Estimated by a model fitted to DFT

{"compound": "P4/mmm MnGa(001) on P63/mmc Cr2AlC(0001)", "method": "surrogate r²SCAN+rVV10", "interfacial work of separation [J m⁻²]": 4.9}